Estimates, from a fitted model

For each compound: ML-estimated bandgap [eV]; ML-estimated heat conductivity [W m⁻¹ K⁻¹]; ML-estimated bulk modulus [GPa]; ML-estimated highest phonon frequency [cm⁻¹]; ML-estimated Debye temperature [K]
NaBr0.4Cl0.6 = 7.40 2.7 24 182 266
Hg0.75In2.1Cu0.002Ag0.198Te4 = 0.72 0.67 28 190 152
Mg0.98Cu0.02S2O7 = 4.16 3.8 32 1377 429
Ba0.99Eu0.01TiS3 = 0.34 0.40 60 384 291
Tl2TbGaSe4 = 1.55 0.52 31 247 164
Cd0.8Sr0.2S = 2.46 1.8 57 300 229
ordered Rb0.5Li0.5I = 5.45 0.75 13 204 130
Si0.92Ge0.08N2 = 5.67 56 290 1082 1186